Calculated results with some random noise added

We ran approximate HSE06 on the first-neighbour pair formed by the La_Hf substitutional defect and the S-on-O substitution in monoclinic HfO2 (remark: a level of La_Hf–S_O may be missing) and found that its +1/-1 transition level relative to the CBM (downward) is 3.33 eV.